- BaFeN2 (barium iron nitride) (Cmce), (100) facet: ML-r2SCAN ionization potential 1.71 eV
- Y2Pd2O7 (yttrium palladium oxide) (Fd-3m), (100) facet: ML-r2SCAN+rVV10 ionization potential 4.49 eV
- CsFeSe2 (cesium iron selenide) (C2/c), (010) facet: ML-r2SCAN+rVV10 ionization potential 4.19 eV
- BaCaGeO4 (P21/c), (001) surface: ML-r2SCAN ionization potential 4.58 eV
- ordered Li2Ta0.5Nb0.5AgS4 (I-42d), (102) facet: ML-r2SCAN ionization potential 5.42 eV
- C18H16N4O2 (P21/c), (100) facet: ML-r2SCAN+rVV10 ionization potential 5.05 eV
- OsSbTe (P21/c), (100) facet: ML-r2SCAN+rVV10 ionization potential 4.97 eV
- YAgTe2 (yttrium silver telluride) (P2/m), (100) facet: ML-r2SCAN+rVV10 ionization potential 5.48 eV
- USbSe4 (C2/m), (60-1) facet: ML-r2SCAN+rVV10 ionization potential 5.42 eV
- CaMgAlAsN4 (Pc), (100) facet: ML-r2SCAN ionization potential 3.92 eV
- Cu2ZnTiS4 (I-42m), (101) surface: ML-r2SCAN+D4 ionization potential 5.62 eV
- LaZrO3 (lanthanum zirconium oxide) (Pnma), (001) facet: ML-r2SCAN+rVV10 ionization potential 3.18 eV
- Ni2Te3O8 (C2/c), (310) surface: ML-r2SCAN ionization potential 5.83 eV
- CuZn2(PO4)2 (P21/c), (011) facet: ML-r2SCAN+U+rVV10 ionization potential 7.12 eV
- PbSr2Si3O9(SO3) (P213), (100) surface: ML-r2SCAN ionization potential 6.39 eV
- germylsodium (NaGeH3) (R3m), (11-20) facet: ML-r2SCAN+rVV10 ionization potential 4.73 eV
- Ca3SnO (calcium tin oxide) (Pm-3m), (110) facet: ML-r2SCAN ionization potential 1.82 eV
- SrY2AlGaO7 (Pbcn), (100) surface: ML-r2SCAN ionization potential 5.48 eV
- La3WO7 (lanthanum tungsten oxide) (P-1), (10-2) facet: ML-r2SCAN+U+rVV10 ionization potential 3.82 eV
- C7H10CuO10 (P-1), (016) facet: ML-r2SCAN+rVV10 ionization potential 6.01 eV
- Mg3Zr3RuO12 (magnesium zirconium ruthenium oxide) (P-1), (110) facet: ML-PBEsol ionization potential 6.17 eV
- AgHfSbS4 (P4122), (100) facet: ML-r2SCAN ionization potential 5.53 eV
- lorándite TlAsS2, (11-3) facet: ML-r2SCAN ionization potential 5.22 eV
- iron(II) molybdate (FeMoO4) (Cmcm), (011) facet: ML-r2SCAN+U ionization potential 5.97 eV
- CrF3 (P-3m1), (01-13) surface: ML-r2SCAN+U ionization potential 7.83 eV
- germanium dioxide (GeO2) (Pnma), (001) facet: ML-r2SCAN ionization potential 8.24 eV
- NbAsOF6 (P-1), (112) facet: ML-r2SCAN+rVV10 ionization potential 9.00 eV
- CaLa2O4 (P4122), (001) surface: ML-r2SCAN ionization potential 4.35 eV
- RbCrV2S7 (rubidium chromium vanadium sulfide) (P2/c), (100) facet: ML-r2SCAN+U ionization potential 4.07 eV
- Mg2Se3S (Pc), (230) surface: ML-r2SCAN+rVV10 ionization potential 5.50 eV
- palladium metaarsenate (PdAs2O6) (C2/c), (021) facet: ML-r2SCAN+U+rVV10 ionization potential 7.07 eV
- HfGeVO6 (P42nm), (210) facet: ML-r2SCAN ionization potential 5.62 eV